Rough figures, taken from calculations and perturbed at random

formula, case, theory, binding energy evaluated at the conduction band's bottom [eV]
polar orthorhombic HfO2, vacancy of O next to interstitial H, approximate HSE06, 0.5